Machine-learning estimates, not calculations

formula; case; method; remark; result
2H-AlN; As_N-Te_N complex; surrogate HSE06; shallow levels aren't counted; 0/-1 thermodynamic level (from VBM) 5.45 eV
c-In2O3; silver substituting for indium paired with rhenium replacing an indium atom; surrogate HSE06; shallow levels aren't counted; E(+2/+1) − E_VBM 1.72 eV
alpha-Ge; first-neighbour pair formed by the Cd_Ge substitutional defect and one In atom in place of a host Ge atom; ML-predicted HSE06; shallow levels aren't counted; -1/-2 level, VBM-referenced 0.35 eV
monoclinic HfO2; Be at a site normally held by Hf next to the N_O substitutional defect; surrogate HSE06; shallow levels aren't counted; transition level above valence band (+3/+2) 1.48 eV